Predictions of a model fitted to DFT for real and hypothetical materials (not simulated directly):

With ML-DFT-r2SCAN, we obtain for the interchange of one N atom and one Zr atom in ZrO(NO3)2 (P63/m) (charge: 0) an energy cost of swapping two nearby atoms of 5.5 eV.